Neural-network predictions for real and hypothetical materials:

formula, space group, method, refractive index in the long-wavelength limit
Ru2SeS3, No. 4, ML-r2SCAN shifted to the HSE06 gap, 3.6